Estimated by a model fitted to DFT

- Ca3WO6(10-1) [P2_1/c] grown on Pr2O2Se(01-11) [P-3m1]: ML-predicted r2SCAN+rVV10 work of separation (WoS) 1.34 J/m2
- YPO4(100) [I4_1/amd] grown on KAuO2(011) [Pmmm]: ML-predicted r2SCAN+rVV10 work of separation (WoS) 0.68 J/m2
- LiPd(0001) [P-6m2] grown on TiSi(001) [Pnma]: ML-predicted r2SCAN+rVV10 work of separation (WoS) 3.3 J/m2
- P21/m HfTe3(001) on P4/mmm TiAl(001): ML-predicted r2SCAN+rVV10 work of separation (WoS) 2.92 J/m2
- Ru(0001) [P6_3/mmc] grown on SrMg2Bi2(0001) [P-3m1]: ML-predicted r2SCAN+rVV10 (remark: this method failed a lab check: work of separation) work of separation (WoS) 2.19 J/m2
- Sb(01-15) [R-3m] grown on Bi2Te2S(0001) [R-3m]: ML-predicted r2SCAN+rVV10 (remark: this method failed a lab check: work of separation) work of separation (WoS) 0.25 J/m2
- I4/mmm Ba2ZrO4(001) on P4mm PbTiO3(100): ML-predicted r2SCAN+rVV10 work of separation (WoS) 1.23 J/m2
- CoB(210) [Pnma] grown on Sm2O2Se(01-11) [P-3m1]: ML-predicted r2SCAN+rVV10 (remark: this method failed a lab check: work of separation) work of separation (WoS) 1.23 J/m2
- Nb3Sn(100) [Pm-3n] grown on RbNdO2(0001) [R-3m]: ML-predicted r2SCAN+rVV10 (remark: this method failed a lab check: work of separation) work of separation (WoS) 0.53 J/m2
- B13C2(0001) [R-3m] grown on TiSb2(112) [I4/mcm]: ML-predicted r2SCAN+rVV10 work of separation (WoS) 2.96 J/m2
- Cmc21 Si2N2O(010) on R-3m KLaTe2(01-12): ML-predicted r2SCAN+rVV10 work of separation (WoS) 1.47 J/m2
- Bi(0001) on Si2N2O(010) (sinoite structure): ML-predicted r2SCAN+rVV10 (remark: this method failed its lab check) interfacial cleavage energy 0.43 J/m2